Approximate values from a learned model.

1. ZnS/Al0.125In0.875As heterojunction, strained to GaSb (001): ML-HSE06 with spin–orbit coupling (remark: this method failed a lab check) ΔE_v (ZnS relative to In0.875Al0.125As) -0.78 eV
2. Si0.78125Ge0.21875/Si0.3125Ge0.6875 on Si0.25Ge0.75(001): ML-HSE06 with spin–orbit coupling (remark: this method failed a lab check) ΔE_v (Si0.78125Ge0.21875 relative to Si0.3125Ge0.6875) -0.25 eV
3. InN/In0.1875Al0.25Ga0.5625N on GaN(0001): ML-HSE06 with spin–orbit coupling (remark: this method failed a lab check) ΔE_v (InN relative to In0.1875Al0.25Ga0.5625N) 0.79 eV
4. Al0.0625Ga0.9375As0.3125P0.6875/ZnSe heterojunction, strained to InP (110): ML-HSE06 with spin–orbit coupling (remark: this method failed a lab check) ΔE_v (Al0.0625Ga0.9375As0.3125P0.6875 relative to ZnSe) 0.72 eV
5. In0.3125Ga0.6875As0.9375P0.0625/In0.5Ga0.5P on Zn0.625Cd0.375Se(001): ML-HSE06 with spin–orbit coupling (remark: this method failed a lab check) ΔE_v (In0.3125Ga0.6875As0.9375P0.0625 relative to In0.5Ga0.5P) 0.36 eV
6. AlP0.25As0.75/MgSe0.5625S0.4375 heterojunction, strained to GaAs (001): ML-HSE06 with spin–orbit coupling (remark: this method failed a lab check) ΔE_v (AlAs0.75P0.25 relative to MgS0.4375Se0.5625) 1.57 eV
7. GaSb/In0.5625Al0.3125Ga0.125As0.875Sb0.125 heterojunction, strained to GaSb (001): ML-HSE06 with spin–orbit coupling (remark: this method failed a lab check) ΔE_v (GaSb relative to In0.5625Al0.3125Ga0.125As0.875Sb0.125) 0.50 eV
8. MgSe/CdS0.25Se0.625Te0.125 heterojunction, strained to ZnTe (001): ML-HSE06 with spin–orbit coupling (remark: this method failed a lab check) ΔE_v (MgSe relative to CdS0.25Se0.625Te0.125) -0.85 eV
9. In0.3125Al0.6875N/AlN on ZnO(0001): ML-HSE06 with spin–orbit coupling (remark: this method failed a lab check) ΔE_v (In0.3125Al0.6875N relative to AlN) 0.34 eV
10. In0.125Al0.875N/In0.125Al0.8125Ga0.0625N on AlN(0001): ML-HSE06 with spin–orbit coupling (remark: this method failed a lab check) ΔE_v (In0.125Al0.875N relative to In0.125Al0.8125Ga0.0625N) -0.06 eV
11. In0.125Al0.3125Ga0.5625As/Cd0.4375Mg0.5625Se on InP(001): ML-HSE06 with spin–orbit coupling (remark: this method failed a lab check) ΔE_v (In0.125Al0.3125Ga0.5625As relative to Cd0.4375Mg0.5625Se) 1.27 eV
12. ZnTe0.5625S0.4375/AlAs heterojunction, strained to In0.125Al0.875Sb (001): ML-HSE06 with spin–orbit coupling (remark: this method failed a lab check) ΔE_v (ZnS0.4375Te0.5625 relative to AlAs) -0.09 eV
13. AlSb0.875As0.125/Ga0.75Al0.25Sb heterojunction, strained to In0.4375Ga0.5625Sb (001): ML-HSE06 with spin–orbit coupling (remark: this method failed a lab check) ΔE_v (AlAs0.125Sb0.875 relative to Al0.25Ga0.75Sb) -0.37 eV
14. Ge0.9375Si0.0625/Al0.5Ga0.5As0.375Sb0.625 heterojunction, strained to Si0.6875Ge0.3125 (001): ML-HSE06 with spin–orbit coupling (remark: this method failed a lab check) ΔE_v (Si0.0625Ge0.9375 relative to Al0.5Ga0.5As0.375Sb0.625) 0.01 eV
15. In0.625Al0.375Sb/In0.5625Al0.4375As0.0625P0.9375 on In0.125Al0.875As(001): ML-HSE06 with spin–orbit coupling (remark: this method failed a lab check) ΔE_v (In0.625Al0.375Sb relative to In0.5625Al0.4375As0.0625P0.9375) 1.73 eV
16. Ga0.5Al0.5As/Al0.0625Ga0.9375P0.625Sb0.375 heterojunction, strained to In0.25Al0.75As (001): ML-HSE06 with spin–orbit coupling (remark: this method failed a lab check) ΔE_v (Al0.5Ga0.5As relative to Al0.0625Ga0.9375P0.625Sb0.375) -0.45 eV